These calculated values have been blurred a little, so none is exact

polar orthorhombic HfO2, Al on Hf's site next to Si on Hf's site by approximate HSE06 (remark: the host may rearrange around Al_Hf–Si_Hf(+2); the host may rearrange around Al_Hf(+1)) → binding energy for Al_Hf(+1) + Si_Hf(+1) → Al_Hf–Si_Hf(+2) 0.48 eV